Mg2MnNi3F24 (P1, triclinic), B-for-F substitution (B_F) / ML-HSE (remark: further charges may be stable) / acceptor ionization energy (0/1-) 3.1 eV
LaCo4Rh (Cmmm), (130) surface / ML-r²SCAN / WF 3.6 eV
LiCaLuMgS4 (P2/m, monoclinic), neutral S vacancy (V_S), S-rich regime / ML-r²SCAN / E_f 5.0 eV
Zn2NiWO6 (C2/c) / ML-r²SCAN+U / electron effective mass 2.5 mₑ
ScTaN2 (P63/mmc) / ML-GGA-PBEsol / shear modulus μ 215 GPa
TiS2/1L-MoTe2 / ML-r²SCAN+rVV10 with HSE06 band edges (remark: this method failed a lab check) / Schottky barrier height for electrons 1.4 eV
amorphous Ba45P33Y22 oxide / ML-r²SCAN+rVV10 (remark: a learned potential made the glass) / elastic modulus (E) 49 GPa
NaZn2AlSe4 (I-42m, tetragonal), neutral Zn vacancy (V_Zn), Zn-rich regime / ML-r²SCAN / E_f 3.5 eV